Machine-learning estimates, not calculations

Crystal	System	Method	Remark	Energy of the 0/-2 transition above the valence band top [eV]
polar orthorhombic HfO2	F_O substitution next to interstitial copper	surrogate HSE06	shallow levels aren't counted	5.25